Output of a DFT surrogate

## InNi7Pt3Au (P-4m2)
ML-DFT (r2SCAN) results
plasma frequency ωp: 4.78 eV

## cubic K4Ca(CN2)3 (Im-3m)
ML-r²SCAN+rVV10 results
B0: 54 GPa

## film of YF3(010) [Pnma] on CsS(011) [Immm]
ML-r²SCAN+rVV10 with HSE06 band edges results
VBO (film − the substrate): -6.41 eV

## largely disordered Au3Al/a-SiO2 stack
ML-DFT (r2SCAN) results
remark: a learned potential made the glass; this method failed a lab check
eWF: 4.44 eV

## YCo2 in contact with AlGaN2(0001)
ML-DFT (r2SCAN) results
interfacial energy per unit area (γ_int): 0.14 J/m²

## orthorhombic gadolinium orthogallate (Pnma), neutral missing O atom (V_O), O-rich
ML-hybrid DFT (HSE06) results
formation enthalpy: 5.67 eV

## cubic magnesium selenide (Fm-3m), vanadium incorporated on the Mg sublattice
ML-hybrid DFT (HSE06) results
remark: further charges may be stable
charge-state transition level (0/1−) referenced to the VBM: 2.70 eV

## CdCuO2 (P4/mmm)
ML-r²SCAN+U+rVV10 results
modulus of elasticity in shear: 54 GPa

## rhombohedral Sr2Sc5Te8As3S6 (R3)
ML-r²SCAN+rVV10 results
electron effective mass: 0.63 m₀

## Ca2Sc5Al5Co2 (Pmn21)
ML-DFT (r2SCAN) results
B0: 66 GPa

## Mg4Ca amorphous alloy
ML-DFT (r2SCAN) results
remark: a learned potential made the glass; the modulus is about 15% above a fully relaxed glass's
tensile modulus: 30.7 GPa

## SrSnO3/Ba0.5Pb0.5HfO3, pseudomorphic on LaYO3(001)
an ML model of a dielectric-dependent hybrid with spin–orbit coupling results
remark: this method failed a lab check
VBO (first layer − the second layer): -0.80 eV